Estimates from a network trained on simulations for materials that may not exist (not simulated directly)

Crystal	Symmetry	Theory	(ρλ)_max (worst transport axis) [×10⁻¹⁶ Ω m²]
Y20Ge6Bi3Sb3	P-1	ML-r2SCAN	59
CaNi4B4	P4_2/n	ML-r2SCAN	18.0
Hf4Nb2Al3C3	C2/c	ML-r2SCAN	36.2
La4CoCu	P3m1	ML-r2SCAN	28.0
Hf8Zr4Pd3C9	P-62m	ML-r2SCAN	49.2
TiHf12In3	Pmmm	ML-r2SCAN	24.0
Ni9Mn2As	P4/mmm	ML-r2SCAN	16.0
CaIr2AgGe	P4/nmm	ML-r2SCAN	27.7
LuMg11In2Co	Pnma	ML-r2SCAN	27.1
La3Zn3Ga2	Cmcm	ML-r2SCAN	39.2
CaPdAu2	Cmcm	ML-r2SCAN	21.3
Rh10BP4	R-3m	ML-r2SCAN	11.8